interface of In0.1875Ga0.8125As0.625P0.375 with In0.0625Al0.9375As0.625P0.375, strained to GaAs (110) by ML-HSE06 with spin–orbit coupling (remark: this method failed a lab check) → hole barrier from In0.1875Ga0.8125As0.625P0.375 into In0.0625Al0.9375As0.625P0.375 0.53 eV
AlP0.1875Sb0.8125/In0.5Al0.5Sb on Al0.0625Ga0.9375Sb(001) by ML-HSE06 with spin–orbit coupling (remark: this method failed a lab check) → hole barrier from AlP0.1875Sb0.8125 into In0.5Al0.5Sb -0.44 eV
GaSb/In0.6875Ga0.3125As on AlAs0.25Sb0.75(110) by ML-HSE06 with spin–orbit coupling (remark: this method failed a lab check) → hole barrier from GaSb into In0.6875Ga0.3125As 0.64 eV
interface of Si1−xGex (x = 0.0625) with In0.1875Al0.625Ga0.1875As, strained to Si (001) by ML-HSE06 with spin–orbit coupling (remark: this method failed a lab check) → hole barrier from Si0.9375Ge0.0625 into In0.1875Al0.625Ga0.1875As -0.19 eV
interface of AlxGa1−xAs (x = 0.0625) with In0.3125Ga0.6875As0.75P0.25, strained to In0.4375Ga0.5625As (001) by ML-HSE06 with spin–orbit coupling (remark: this method failed a lab check) → hole barrier from Al0.0625Ga0.9375As into In0.3125Ga0.6875As0.75P0.25 0.11 eV
interface of ZnxCd1−xTe (x = 0.3125) with CdxMg1−xTe (x = 0.9375), strained to CdTe (001) by ML-HSE06 with spin–orbit coupling (remark: this method failed a lab check) → hole barrier from Zn0.3125Cd0.6875Te into Cd0.9375Mg0.0625Te 0.10 eV
interface of In0.125Al0.3125Ga0.5625N with AlxGa1−xN (x = 0.6875), strained to GaN (10−10) by ML-HSE06 with spin–orbit coupling (remark: this method failed a lab check) → hole barrier from In0.125Al0.3125Ga0.5625N into Al0.6875Ga0.3125N 0.29 eV
interface of GaAs with InxGa1−xAs (x = 0.4375), strained to InP (110) by ML-HSE06 with spin–orbit coupling (remark: this method failed a lab check) → hole barrier from GaAs into In0.4375Ga0.5625As 0.12 eV
interface of AlAs0.5625P0.25Sb0.1875 with In0.0625Al0.625Ga0.3125As, strained to In0.5625Al0.4375P (001) by ML-HSE06 with spin–orbit coupling (remark: this method failed a lab check) → hole barrier from AlAs0.5625P0.25Sb0.1875 into In0.0625Al0.625Ga0.3125As 0.02 eV
interface of Al0.0625Ga0.9375As0.3125P0.6875 with InxAl1−xP (x = 0.5625), strained to GaAs (001) by ML-HSE06 with spin–orbit coupling (remark: this method failed a lab check) → hole barrier from Al0.0625Ga0.9375As0.3125P0.6875 into In0.5625Al0.4375P 0.47 eV
interface of GaAs1−xSbx (x = 0.5) with In0.25Ga0.75As0.6875Sb0.3125, strained to Al0.6875Ga0.3125As (001) by ML-HSE06 with spin–orbit coupling (remark: this method failed a lab check) → hole barrier from GaAs0.5Sb0.5 into In0.25Ga0.75As0.6875Sb0.3125 0.05 eV
interface of MgS with InxAl1−xP (x = 0.75), strained to ZnSe (001) by ML-HSE06 with spin–orbit coupling (remark: this method failed a lab check) → hole barrier from MgS into In0.75Al0.25P -2.08 eV